According to ML-HSE06, on the structure from r2SCAN+U, monoclinic sodium calcium manganese fluoride Na₂CaMnF₆ (P2₁/c, monoclinic) has an electronic permittivity of 2.00.

At the ML-HSE06 hybrid DFT level, NbIrGe (F-43m) shows an electronic permittivity of 17.4.

According to ML-r2SCAN meta-GGA, tetragonal barium bismuth zirconium oxide Ba₈Bi₄Zr₃O₂₄ (I4/mmm, tetragonal) has an electronic permittivity of 4.68.

According to ML-r2SCAN meta-GGA, triclinic LiBTeO₅ (P-1, triclinic) has an electronic permittivity by r2SCAN of 3.53.

At the ML-r2SCAN+U and HSE06 level, hexagonal Cr₂(TeO₃)₃ (P6₃/m, hexagonal) shows an electronic permittivity of 3.88.

At the ML-r2SCAN meta-GGA level, tetragonal copper cadmium aluminum sulfide CuCd₂AlS₄ (I-4, tetragonal) shows an electronic permittivity by r2SCAN of 5.95.

According to ML-r2SCAN+U and HSE06, Sn2B2O7 (Ama2) has an electronic permittivity of 3.32.

According to ML-HSE06 hybrid DFT, rhombohedral In₂TiO₅ (indium titanate) (R3m, rhombohedral) has an electronic permittivity of 4.29.

According to ML-r2SCAN meta-GGA, orthorhombic CuAlTeS (I2₁2₁2₁, orthorhombic) has an electronic permittivity of 7.43.

At the ML-HSE06 hybrid DFT level, KPuO2(CO3) (P63/mmc) shows an electronic permittivity of 2.76.

According to ML-r2SCAN meta-GGA, monoclinic potassium yttrium actinium selenide K₃Y₂AcSe₆ (C2/m, monoclinic) has an electronic permittivity of 4.82.

At the ML-r2SCANh level, tetragonal Sr₄As₂O (I4/mmm, tetragonal) shows an electronic permittivity of 6.38.